Estimates from a network trained on simulations for materials that may not exist (not first-principles results).

ML-r2SCAN+rVV10 gives the Ni (001)/MgCO3 (10−14) interface (remark: this method failed a lab check) a work of interfacial separation per unit area of 0.73 J m⁻². ML-r2SCAN+rVV10 predicts that TiN(001) on CuAlO2(01−12) (delafossite structure) (remark: this method failed a lab check) has a work of interfacial separation per unit area of 1.09 J m⁻².